Learned estimates of DFT results (not calculations).

Task: estimate the ML-r2SCAN result for YMnPd2 (#225).
Answer: interband part of Im ε(ω) at a photon energy of 5 eV 8.41

Q: What does ML-r2SCAN give for Sr3CaIn8Bi4 (#190)?
A: The interband part of Im ε(ω) at a photon energy of 5 eV is 4.57.

Q: What does ML-r2SCAN give for Hf9Zr3Ge2 (#20)?
A: The interband part of Im ε(ω) at a photon energy of 5 eV is 8.9.

Task: estimate the ML-r2SCAN result for Ni3Ir (Pmm2).
Answer: interband part of Im ε(ω) at a photon energy of 5 eV 5.62

Task: estimate the ML-r2SCAN result for Sc2Cu2Ag (#127).
Answer: interband part of Im ε(ω) at a photon energy of 5 eV 6.71

Task: estimate the ML-r2SCAN result for CuFe5S8 (#216).
Answer: interband part of Im ε(ω) at a photon energy of 5 eV 5.21

Task: estimate the ML-r2SCAN result for Tm4AlIr3 (#139).
Answer: interband part of Im ε(ω) at a photon energy of 5 eV 10.6

Task: estimate the ML-r2SCAN+rVV10 result for Y4NiBi4SbTe2Se4 (#99).
Answer: interband part of Im ε(ω) at a photon energy of 5 eV 8.8